# Values estimated by a neural network for real and hypothetical materials (not first-principles results)

With ML-r²SCAN, we obtain for the LaSn/a-HfO₂ interface, with 2 interfacial O atoms per nm² (remark: a learned potential made the glass) a unrelaxed work of separation of 2.93 J/m².
With ML-r²SCAN, we obtain for the crystalline CuAl/a-HfO₂ interface (remark: a learned potential made the glass) a unrelaxed work of separation of 2.10 J/m².